Rough figures, taken from calculations and perturbed at random.

We report the approximate hybrid DFT (HSE06) segregation energy (from the interior of Si0.75Ge0.25) for the H interstitial at the interface between the Si layer and the underlying Si0.75Ge0.25(001) (1.66×10¹⁴/cm²) (remark: the alloy is an ordered stand-in) as -0.03 eV.
This section concerns the F-vacancy pair (FO–VLa) in rhombohedral LAO (No. 167), whose lowest energy found relative to the nearest pair (charge -2, 4.65 Å apart) in approximate DFT (r2SCAN) is about 0.38 eV.
Here the binding energy (positive if they attract) (Hf_Al(0) + S_N(+1) → Hf_Al–S_N(+1)) for the Hf-S pair (HfAl–SN) in w-aluminum nitride is given by approximate PBE0 as 0.0 eV.
If you need the transition level above valence band (0/-1) for the vacancy-F pair (V(Ca)–F(i)) in fluorite calcium fluoride, approximate PBE0 gives about 1.28 eV.
Estimated electron barrier from the lower sheet into the upper for a GaSe/Bi2Te3 heterobilayer (approximate r2SCAN+rVV10 with HSE06 band edges): 1.4 eV.
If approximate r2SCAN+rVV10 with HSE06 band edges is used for a BiTeBr/In2Se3-tet heterobilayer (remark: this method failed a lab check: barrier for holes), the resulting hole barrier from the lower sheet into the upper is about 1.4 eV.
The value we adopt for the approximate DFT (r2SCAN) energy relative to the main interface site (in place of As, in the second atomic layer of GaAs) of bismuth substituted for arsenic at the interface of In0.25Ga0.75As grown on GaAs(001) (1.56×10¹⁴/cm²) is 0.08 eV.
